Calculated results with some random noise added

monoclinic ZrO2, Ge_int in the +4 charge state; approximate r2SCAN; migration enthalpy (within the (1 0 0) plane): 3.08 eV
quartz (SiO2) (space group P3221), nearest-neighbor pair of a missing Si atom and S on the O site; approximate HSE06 (remark: S_O(+2) may not be converged; the host may rearrange around S_O(+2)); binding energy (attraction positive) for S_O(+2) + v_Si(0) → S_O–v_Si(+2): 13.02 eV
diamond cubic Si (space group Fd-3m), Bi on Si's site next to interstitial F; approximate HSE06; binding energy when E_F lies at mid-gap: 0.35 eV
wurtzite AlN, nearest-neighbor pair of Si at an Al site and O on the N site; approximate HSE06; +2/0 level, VBM-referenced: 4.24 eV
GaAs, Zr(Ga) diffusing via V(Ga) in the -2 charge state, zinc-blende; approximate HSE06; migration barrier (in all three dimensions): 1.9 eV
InGaAs2 (space group P-4m2), W migration by the interstitial mechanism, ordered zinc-blende, charge +2, unpaired electrons: 2; approximate HSE06 (remark: The search reached its limit of time before it had tried every likely hop, so a lower path is likelier than usual; If the spin changes on the way, to 4 unpaired electrons, the barrier in HSE06 could be as low as 0.90 eV); energy barrier for diffusion (excluding formation) (within the (0 0 1) plane): 1.29 eV
fcc Rh, Au(Rh) diffusing via V(Rh); approximate r2SCAN; activation energy for migration (in all three dimensions): 1.85 eV
quartz-type GeO2, Cu(i)^+1; approximate r2SCAN; migration barrier (along [0 0 1]): 0.76 eV
monoclinic HfO2, complex of Lu at a Hf site and Ti at a Hf site; approximate HSE06; transition level above valence band (0/-1): 0.61 eV
4H-SiC, B_C substitutional defect with a single B atom replacing C as its nearest neighbour; approximate HSE06 (remark: B_C–B_C(+4) may not be converged; at or just beyond a band edge in HSE06); ε(+4/+1) − E_V: 0.36 eV
ZnO, C on O moving with a neighbouring V_O in the 0 charge state, wurtzite; approximate r2SCAN; long-range migration barrier (in all three dimensions): 1.63 eV
beta-Ga2O3 (space group C2/m), substitutional In on the Ga sublattice beside Ge replacing a Ga atom; approximate HSE06; complex binding energy with E_F at the conduction band's bottom: 0.04 eV
wurtzite GaN (space group P63mc), substitutional arsenic on the nitrogen sublattice paired with a fluorine atom occupying a nitrogen site; approximate HSE06; +2/0 level, VBM-referenced: 1.76 eV
Ti (space group P63/mmc), Au migration by the vacancy mechanism, hcp, on Ti's site, paired with a vacancy of Ti; approximate r2SCAN; migration barrier (within the (0 0 1) plane): 1.03 eV
cubic diamond (C), one H atom in an interstitial position adjacent to P substituting for C; approximate HSE06 (remark: P_C–H_i(+2) is lower with its parts further apart); +2/+1 charge-state transition energy above the VBM: -0.02 eV
zinc-blende ZnTe, Cl on Te moving with a neighbouring V_Te carrying total charge +3; approximate r2SCAN (remark: The guest and the vacancy have formal charges of one sign, so they may repel, and be kept together only by the definition; The lowest form's or the saddle's largest moves, in the smaller cell and then in HSE06, add up to over 0.8 Å, so HSE06's value is less sure); activation energy for migration (in all three dimensions): 1.51 eV
rutile SnO2 (space group P42/mnm), N_O-V_O pair; approximate HSE06 (remark: N_O–v_O(+6) may not be converged; the host may rearrange around N_O–v_O(+6); N_O(+5) can rearrange into a lower defect; N_O(+5) may not be converged; the host may rearrange around N_O(+5)); binding energy (positive if they attract) (Fermi level at the valence band's top): -2.27 eV
LiTaO3 (space group R3c), interstitial Sn diffusion, rhombohedral, charge +2; approximate HSE06; migration barrier (in all three dimensions): 3.63 eV
corundum (Al2O3), complex of a gallium atom occupying an aluminum site and a zirconium atom occupying an aluminum site; approximate HSE06; binding energy (positive if they attract) (Ga_Al(0) + Zr_Al(-1) → Ga_Al–Zr_Al(-1)): 1.41 eV
hafnon, HfSiO4, V_Si defect immediately neighbouring F on the O sublattice; approximate HSE06 (remark: the host may rearrange around F_O–v_Si(0); F_O–v_Si can rearrange into a lower defect; v_Si(0) can rearrange into a lower defect; v_Si can rearrange into a lower defect); binding energy of the neutral pair: 6.51 eV
bulk 2H-MoS2, single Ta atom replacing Mo with Cl on the S sublattice as its nearest neighbour; approximate HSE06; binding energy associated with Cl_S(0) + Ta_Mo(-1) → Cl_S–Ta_Mo(-1): 0.2 eV
zinc-blende CdTe (space group F-43m), Na at a site normally held by Cd immediately neighbouring P at a site normally held by Te; approximate HSE06 (remark: the host may rearrange around Na_Cd–P_Te(+2); the host may rearrange around P_Te(+1)); binding energy for Na_Cd(-1) + P_Te(+1) + 2 h⁺ → Na_Cd–P_Te(+2): 0.72 eV
bulk hexagonal BN, C at a site normally held by N paired with B occupying one N site at nearest-neighbour distance; approximate HSE06; 0/-1 thermodynamic level (from VBM): 2.6 eV
HfZrO4 (space group Pc), N-on-O substitution adjacent to substitutional N on the O site, an ordered alloy; approximate HSE06; complex binding energy, N_O(+1) + N_O(+2) → N_O–N_O(+3): 3.2 eV
orthorhombic Si2N2O, V_N vacancy paired with a vacancy on the Si site; approximate HSE06 (remark: v_N–v_Si(-1) can rearrange into a lower defect; v_N–v_Si(-2) can rearrange into a lower defect; v_N–v_Si can rearrange into a lower defect); transition level above valence band (-1/-2): 3.45 eV
InGaZnO4 (space group P2/m), N at an O site beside N at an O site, an ordered alloy; approximate HSE06 (remark: N_O–N_O(+4) can rearrange into a lower defect; N_O–N_O(+4) may not be converged; N_O–N_O(+3) may not be converged); (+4/+3) level measured from the valence band maximum: 0.89 eV
beta-Si3N4, vacancy of N next to interstitial H; approximate HSE06 (remark: the host may rearrange around v_N–H_i(0)); neutral complex dissociation energy: 3.33 eV
SiGe (space group F-43m), zirconium migration by the interstitial mechanism, ordered zinc-blende, charge 0, unpaired electrons: 2; approximate HSE06; diffusion barrier (in all three dimensions): 1.83 eV
alpha-SnO (space group P4/nmm), Y_Sn-Y_Sn pair; approximate HSE06; ε(+2/0) above the valence band maximum: 0.06 eV
YF3, interstitial Ru atom with charge +1, orthorhombic, unpaired electrons: 1; approximate r2SCAN; migration barrier (along [0 1 0]): 1.59 eV
c-In2O3, Mo substituting for In paired with the In vacancy; approximate HSE06 (remark: the host may rearrange around Mo_In–v_In(+3)); fixed-charge binding energy (q = +3): 1.35 eV
BeO (space group P63mc), O-site F with an adjacent O vacancy [+3], wurtzite; approximate HSE06 (remark: The guest and the vacancy have formal charges of one sign, so they may repel, and be kept together only by the definition); migration barrier (within the (0 0 1) plane): 2.24 eV